Compound	Symmetry	Method	Remark	Result
orthorhombic Tm2AlTe(112)	Cmcm	ML-RPBE	-	adsorption energy of atomic hydrogen at the GGA-RPBE level -0.45 eV
NiB (010)/SnO2 (100), coincidence cell 2	-	ML-r2SCAN+rVV10 with HSE06 band edges	this method failed a lab check	n-type barrier height -0.19 eV
La in Ta at 600 K	-	ML-DFT (r2SCAN)	-	segregation free energy at grain boundaries (ΔF_seg) -1.35 eV
a-Si0.53Y0.43Ti0.04O1.785	-	ML-hybrid DFT (HSE06)	a learned potential made the glass	predicted band gap E_g including band-tail states 5.00 eV